These calculated values have been blurred a little, so none is exact.

For In0.5Al0.5As on InP(001) with Cl incorporated interstitially at the interface (1.43×10¹⁴ per cm²) (remark: a nearly equal site gives another shift), the approximate r2SCAN meta-GGA ΔE (interface interstitial minus main interface site) is about -0.02 eV.
Estimated energy change on moving the impurity from the main interface site to a substitutional site in the germanium interior for Tl in place of Ge or Si at the interface of Ge on Si(001) (1.69×10¹⁴ per cm²) (approximate HSE06 hybrid DFT): about -0.06 eV.
Result for Cl as an interstitial at the interface of Ge on Si(111) (1.95×10¹⁴ per cm²) (remark: another sort of site lies lower), approximate r2SCAN meta-GGA level, energy on the substitutional site in the first atomic layer of Ge relative to the main interface site: -0.55 eV.
For Si in place of Al or Ga at the interface of AlN on GaN(0001) (2.85×10¹⁴ per cm²), the ΔE (substituting for Ga in bulk GaN, relative to the main interface site) at the approximate HSE06 hybrid DFT level of theory is about -0.20 eV.
For Sn in place of Ge or Si at the interface of Ge on Si(110) (1.59×10¹⁴ per cm²), approximate r2SCAN meta-GGA gives the energy change on moving the impurity from the main interface site to a substitutional site in the silicon interior as 0.0 eV.
For a substitutional Ge impurity (Al or Ga site) at the Al0.5Ga0.5As/GaAs(001) interface (1.56×10¹⁴ per cm²), approximate r2SCAN meta-GGA gives the relative energy when substituting for Al in the first Al0.5Ga0.5As atomic layer (main interface site = 0) as about 0.0 eV.
Next is the Si0.5Ge0.5/Si(110) heterostructure with an interfacial Ge or Si atom replaced by Mg (1.19×10¹⁴ per cm²) (remark: another sort of site lies lower; the alloy is an ordered stand-in), where approximate r2SCAN meta-GGA puts the relative energy when substituting for Si in the first Si0.5Ge0.5 atomic layer (main interface site = 0) at about 0.13 eV.
Based on approximate HSE06 hybrid DFT, the ΔE (substituting for Ga in bulk In0.5Ga0.5As, relative to the main interface site) for Sn_Al, Sn_Ga or Sn_In at the In0.5Al0.5As/In0.5Ga0.5As(001) interface (1.44×10¹⁴ per cm²) is estimated at about -0.10 eV.
Approximate r2SCAN meta-GGA | C_As at the In0.25Ga0.75As/GaAs(001) interface (1.56×10¹⁴ per cm²) | relative energy when substituting for As in the first In0.25Ga0.75As atomic layer (main interface site = 0) | 0.01 eV
The predicted energy of the interstitial configuration in the interior of silicon, measured from the primary interface site for the H interstitial at the interface between Si0.75Ge0.25 and the Si(001) substrate (1.69×10¹⁴ per cm²) (remark: the alloy is an ordered stand-in), using approximate HSE06 hybrid DFT, is about 0.0 eV.
At the approximate r2SCAN meta-GGA level, the relative energy when substituting for Sb in the first GaSb atomic layer (main interface site = 0) for N_Sb at the InAs/GaSb(001) interface (1.33×10¹⁴ per cm²) is about 0.03 eV.
Here the relative energy when substituting for As in the first In0.5Al0.5As atomic layer (main interface site = 0) for a substitutional N impurity (As or P site) at the In0.5Al0.5As/InP(001) interface (1.43×10¹⁴ per cm²) is given by approximate r2SCAN meta-GGA as about 0.01 eV.
The entry for a substitutional Be impurity (Ga or In site) at the In0.5Ga0.5P/GaAs(001) interface (1.56×10¹⁴ per cm²) records the approximate r2SCAN meta-GGA ΔE (substituting for Ga in bulk In0.5Ga0.5P, relative to the main interface site) as about 0.25 eV.
Applied to H as an interstitial at the interface of Si0.5Ge0.5 on Si(110) (1.19×10¹⁴ per cm²) (remark: the alloy is an ordered stand-in), approximate HSE06 hybrid DFT gives the ΔE (interface interstitial minus main interface site) as 0.03 eV.
The approximate r2SCAN meta-GGA number for the energy change on moving the impurity from the main interface site to a substitutional site in the germanium interior of H as an interstitial at the interface of Ge on Si(111) (1.95×10¹⁴ per cm²) is about 0.14 eV.
Estimated relative energy (Si site in the 3rd Si atomic layer vs. main interface site) for the Si0.75Ge0.25/Si(001) heterostructure with an interfacial Ge or Si atom replaced by In (1.69×10¹⁴ per cm²) (remark: the alloy is an ordered stand-in) (approximate r2SCAN meta-GGA): about 0.12 eV.
Here the ΔE (substituting for As in bulk In0.5Al0.5As, relative to the main interface site) for a substitutional Bi impurity (As or P site) at the In0.5Al0.5As/InP(001) interface (1.43×10¹⁴ per cm²) is given by approximate HSE06 hybrid DFT as 0.07 eV.
